Estimates for ideal, clean interfaces

According to estimated r2SCAN+rVV10, AlSb (110) on an InOF (101) substrate has a work of separation of 1.3 J/m^2.
According to estimated r2SCAN+rVV10, HfGe2 (001) on a ZnAs (100) substrate (remark: this method failed a lab check: work of separation) has a work of separation of 1.1 J/m^2.
At the estimated r2SCAN+rVV10 level, MgV2O6 (10-1) on a KAuO2 (011) substrate shows a work of separation of 0.6 J/m^2.
At the estimated r2SCAN+rVV10 level, P63/mmc Nb2AlC(0001) on P-3m1 PdTe2(0001) shows a work of separation of 3 J/m^2.